Machine-learning estimates, not calculations

GeO2 (P3121), Fe_i, q = +1, α-quartz by ML-estimated HSE06 -> migration barrier 0.2 eV
monoclinic HfO2 (P21/c), Si atom occupying a Hf site next to a K_i interstitial by ML-estimated HSE06 -> charge-neutral pair binding energy 1.93 eV
4H-SiC, nearest-neighbor pair of In at a C site and Al substituting for Si by ML-predicted HSE06 (remark: shallow levels aren't counted) -> transition level below conduction band (+2/+1) 2.96 eV
Si-I, nearest-neighbour configuration of Ge on the Si sublattice and As occupying one Si site by estimated HSE06 -> binding energy in the neutral charge state -0.01 eV
monoclinic ZrO2, Hf on interstitial sites carrying total charge 0 by ML-r2SCAN -> kinetic barrier to long-range diffusion 2.38 eV
germanium, one Li atom in an interstitial position as a nearest neighbour of an interstitial Be atom by ML-predicted HSE06 -> binding energy evaluated at the valence band's top -0.26 eV
β-Ga2O3, Ca_Ga substitutional defect immediately neighbouring one Si atom in place of a host Ga atom by ML-predicted HSE06 (remark: shallow levels aren't counted) -> +1/0 charge-state transition energy above the VBM 0.53 eV
α-Al2O3, Li_i defect directly beside a single Ge atom replacing Al by estimated HSE06 (remark: shallow levels aren't counted) -> transition level above valence band (-1/-2) 7.14 eV